Machine-learning estimates, not calculations

We ran ML-predicted r2SCAN+rVV10 on the cubic Ta (110)/cubic SrMg (110) interface and found that its work of interfacial separation is 2.11 J/m2. We ran ML-predicted r2SCAN+rVV10 on the tetragonal CrO$_{2}$ (100)/trigonal Pd$_{3}$P$_{2}$S$_{8}$ (0001) interface (remark: this method failed a lab check: work of separation) and found that its work of interfacial separation is 0.45 J/m2. We ran ML-predicted r2SCAN+rVV10 on the Cr (110)/Mg-terminated KMgF$_{3}$ (001) interface (remark: this method failed a lab check: a work of adhesion's change between two substrates) and found that its work of separation (WoS) is 0.6 J/m2. When the In (101)/Mo-terminated Mo$_{3}$Si (001) interface is calculated with ML-predicted r2SCAN+rVV10 (remark: this method has passed no lab check, and failed one on pairs that react), the work of separation (WoS) is 2.47 J/m2. We ran ML-predicted r2SCAN+rVV10 on the cubic ThTe (110)/tetragonal RuO$_{2}$ (100) interface and found that its work of interfacial separation is 4.84 J/m2. When Ti(0001) on Nb2C(01−11) (anti-CdI2 structure) is calculated with ML-predicted r2SCAN+rVV10 (remark: this method has passed no lab check, and failed one on pairs that react), the work of separation (WoS) is 4.32 J/m2. When P4/mbm Hf3Si2(110) on Pm-3m SrTl(110) is calculated with ML-predicted r2SCAN+rVV10, the work of interfacial separation is 2.35 J/m2. We ran ML-predicted r2SCAN+rVV10 on the tetragonal AgInSe$_{2}$ (110)/cubic BaS (100) interface and found that its work of interfacial separation is 0.56 J/m2. We ran ML-predicted r2SCAN+rVV10 on Os(0001) on SnO2(110) (rutile structure) (remark: this method failed a lab check: a work of adhesion's change between two substrates) and found that its work of separation (WoS) is 2.03 J/m2. We ran ML-predicted r2SCAN+rVV10 on the cubic LaTe (100)/cubic Si (111) interface (remark: this method failed a lab check: work of separation) and found that its work of interfacial separation is 2.08 J/m2. When Ima2 Ba2In2O5(100) on Fd-3m ZnGa2O4(100) is calculated with ML-predicted r2SCAN+rVV10, the work of interfacial separation is 3.51 J/m2. We ran ML-predicted r2SCAN+rVV10 on the tetragonal CoPt (001)/orthorhombic SrRuO$_{3}$ (010) interface and found that its work of interfacial separation is 3.4 J/m2. We ran ML-predicted r2SCAN+rVV10 on the cubic KBr (110)/rhombohedral KErTe$_{2}$ (10$\bar{1}$4) interface and found that its work of interfacial separation is 0.37 J/m2. We ran ML-predicted r2SCAN+rVV10 on the Ni (001)/NaTaO$_{3}$ (010) interface (remark: this method failed a lab check: a work of adhesion's change between two substrates) and found that its work of separation (WoS) is 0.82 J/m2. When I41md TaAs(103) on P21/m In6S7(100) is calculated with ML-predicted r2SCAN+rVV10 (remark: this method failed a lab check: work of separation), the work of interfacial separation is 0.8 J/m2. When the orthorhombic CuSbS$_{2}$ (001)/cubic InAs (100) interface is calculated with ML-predicted r2SCAN+rVV10, the work of interfacial separation is 0.59 J/m2. We ran ML-predicted r2SCAN+rVV10 on the tetragonal Mo$_{3}$B$_{2}$ (110)/cubic ThSe (100) interface and found that its work of interfacial separation is 3.01 J/m2. When the cubic TaN (100)/hexagonal Li$_{3}$As (0001) interface is calculated with ML-predicted r2SCAN+rVV10 (remark: this method failed a lab check: work of separation), the work of interfacial separation is 1.04 J/m2. When the cubic CuAu$_{3}$ (100)/tetragonal MgF$_{2}$ (110) interface is calculated with ML-predicted r2SCAN+rVV10 (remark: this method failed a lab check: work of separation), the work of interfacial separation is 0.55 J/m2. When the cubic LaPt$_{2}$ (111)/tetragonal PbTiO$_{3}$ (100) interface is calculated with ML-predicted r2SCAN+rVV10 (remark: this method failed a lab check: work of separation), the work of interfacial separation is 2.59 J/m2. We ran ML-predicted r2SCAN+rVV10 on P21/m V2O5(001) on P-3m1 ZrS2(0001) and found that its work of interfacial separation is 0.21 J/m2. We ran ML-predicted r2SCAN+rVV10 on R-3c LaAlO3(01-12) on R-3m RbLaO2(10-14) and found that its work of interfacial separation is 0.98 J/m2. When the orthorhombic ScGe$_{2}$ (010)/tetragonal CuInS$_{2}$ (110) interface is calculated with ML-predicted r2SCAN+rVV10 (remark: this method failed a lab check: work of separation), the work of interfacial separation is 1.66 J/m2. We ran ML-predicted r2SCAN+rVV10 on the cubic NdZn (110)/tetragonal HfO$_{2}$ (101) interface (remark: this method failed a lab check: work of separation) and found that its work of interfacial separation is 1.34 J/m2.